Machine-learning estimates, not calculations

4H-SiC, aluminum–fluorine complex (Al_C–F_C); ML-predicted HSE06 (remark: shallow levels aren't counted); ε(2+/3+) − Ev 0.03 eV
monoclinic HfO2 (P21/c, no. 14), nitrogen–scandium complex (N_O–Sc_Hf); estimated HSE06; association energy ((N_O-Sc_Hf)^{4+} from N_O^{4+} + Sc_Hf^{0}, positive means attraction) 1.66 eV